Machine-learning estimates, not calculations

compound	symmetry	system	functional	remark	result
α-quartz SiO2	P3221	vacancy of Si next to interstitial K	surrogate HSE06	shallow levels aren't counted	E(+/0) - E_VBM 2.05 eV
zinc-blende InP	F-43m	interstitial Cu next to interstitial In	estimated HSE06	shallow levels aren't counted	E(+/0) - E_VBM 1.32 eV
β-Ga2O3	-	N–As defect pair (N_i–As_O)	estimated HSE06	shallow levels aren't counted	E(4+/2+) - E_VBM 1.63 eV
wurtzite AlN	No. 186	Ti–C defect pair (Ti_Al–C_Al)	ML-estimated HSE06	shallow levels aren't counted	E(−/2−) - E_VBM 4.69 eV